These calculated values have been blurred a little, so none is exact

{"compound": "zinc-blende CdTe", "space_group": "F-43m", "system": "Ga on the Cd sublattice in the first coordination shell of the Ag-on-Cd substitution", "method": "approximate HSE06", "binding energy (attraction positive) for Ag_Cd(-1) + Ga_Cd(+1) → Ag_Cd–Ga_Cd(0) [eV]": 0.33}